Neural-network predictions for real and hypothetical materials:

(0 0 1) GeSc2Te4 surface [C2/m] by ML-r2SCAN+rVV10 => ionization energy 5.07 eV
In0.1875Al0.375Ga0.4375As/MgSe0.75Te0.25 on InP(001) by ML-HSE06+SOC (remark: this method failed a lab check) => hole barrier from the first layer into the second 1.06 eV
a-Ga28Ge26Se31Te15 by ML-r2SCAN meta-GGA (remark: a learned potential made the glass) => static dielectric constant 17.1
AuBaBr4I3Tl [P2/m], for T = 300 K by ML-r2SCAN+rVV10 => isotopically pure lattice thermal conductivity 0.289 W/(m K)
Sr2InTaO6 [Fm-3m], (210) surface by ML-r2SCAN meta-GGA => surface energy 1.42 J/m2
a-AlSiOxNy (Al:Si = 66:34, O:N = 87:13) by an ML model of a learned potential => density 2.76 g/cm³
(1 3 1) Ag3NbPd8Tb4 surface [Cmcm] by ML-r2SCAN meta-GGA => surface energy 1.33 J/m2
amorphous Si47Mg44Y9 oxide by ML-r2SCAN meta-GGA (remark: a learned potential made the glass) => static dielectric constant 7.9
(0001) AgCl6ScZn surface [P-31c], from the bulk band edges by ML-HSE06 hybrid DFT => ionization energy 7.64 eV
(1 0 0) La2O13P4 surface [C222_1] by ML-r2SCAN meta-GGA => ionization energy 7.70 eV
orthorhombic GeF2(100)/cubic BaSnO3(100) interface by ML-r2SCAN+rVV10 with HSE06 band edges => valence offset (film less substrate) 0.94 eV
O9SrTeW2 [P2_1], for T = 300 K by ML-r2SCAN meta-GGA => isotopically pure lattice thermal conductivity 1.17 W/(m K)
AgLa4O15V3 [P2_1/m] by ML-HSE06 hybrid DFT => estimated band gap 1.96 eV
Cu3Tb7Te12 [P1] by ML-r2SCAN+rVV10 => formation energy -1.32 eV/atom
(1 0 0) LaRbSiTe4 surface [P2_1/m], from the bulk band edges by ML-HSE06 hybrid DFT => ionization energy 4.27 eV
CuO4W [I4_1/a], neutral oxygen vacancy, μ_O at the O-rich limit by ML-r2SCAN meta-GGA => formation energy 3.22 eV
Hf2PdZn [P4/mmm] by ML-r2SCAN meta-GGA => bulk modulus 141 GPa
trigonal SrMg2Bi2(10-11)/B1 LuN(100) interface by ML-r2SCAN+rVV10 with HSE06 band edges => valence offset (film less substrate) 1.15 eV
Al9PtY [P-31m] by ML-r2SCAN meta-GGA => plasma frequency 4.57 eV
(1 0 5) N3ScTa2 surface [Immm] by ML-r2SCAN meta-GGA => work function 2.76 eV
amorphous Si88Mg12 oxynitride with 16% N by ML-r2SCAN+rVV10 (remark: a learned potential made the glass) => density 2.48 g/cm³
R-3m CaGa2As2(11-20) on F-43m BP(110) by ML-r2SCAN+rVV10 with HSE06 band edges => valence offset (film less substrate) 1.21 eV
Co3Ni2Pt12Sc12Zr3 [R-3] by ML-r2SCAN meta-GGA => formation energy -1.02 eV/atom
a-BHfOxNy (B:Hf = 73:27, O:N = 58:42) by ML-r2SCAN+rVV10 (remark: a learned potential made the glass) => density 4.63 g/cm³